- Ba2Mg4IrRu (space group Amm2): ML-r2SCAN bulk elastic modulus 37.7 GPa
- Mg₇MnCu₁₄AsP₇ (space group P4mm, #99): ML-r2SCAN bulk elastic modulus 103 GPa
- Ti₂CoGe₂ (space group C2/m, #12): ML-r2SCAN bulk elastic modulus 150 GPa
- MgInFe₃Pt₅Rh₂ (space group P2₁/m, #11): ML-r2SCAN bulk elastic modulus 198 GPa
- SrSO₄ (space group P2₁/c, #14): ML-r2SCAN bulk elastic modulus 66 GPa
- CaV₆₃N₆₄ (space group Fm3̄m, #225): ML-r2SCAN bulk elastic modulus 307 GPa
- Ge₂As₅ (space group C2/m, #12): ML-r2SCAN bulk elastic modulus 23.0 GPa
- BaPd₃Ir₂ (space group P6/mmm, #191): ML-r2SCAN bulk elastic modulus 145 GPa
- K₄LiIrSn₉ (space group I4mm, #107): ML-r2SCAN bulk elastic modulus 16.1 GPa
- Pa₄SbTeP₃Se₃ (space group P6₃mc, #186): ML-r2SCAN bulk elastic modulus 64 GPa
- CaCdZnAs₂ (space group P3m1, #156): ML-r²SCAN+rVV10 bulk elastic modulus 61 GPa
- MgSc3Fe4CoIr9 (space group P-3m1): ML-r2SCAN bulk elastic modulus 218 GPa
- Na₆Th₃Mg₆Se₉S₇ (space group P2₁, #4): ML-r2SCAN bulk elastic modulus 42.3 GPa
- Sr2LaInN (space group P63mc): ML-r2SCAN bulk elastic modulus 40.9 GPa
- Hg₂Ge₂OsC₆N₇ (space group P3̄1m, #162): ML-r2SCAN bulk elastic modulus 32.4 GPa
- Ca₂AgRhO₆ (space group P2₁/c, #14): ML-r2SCAN bulk elastic modulus 123 GPa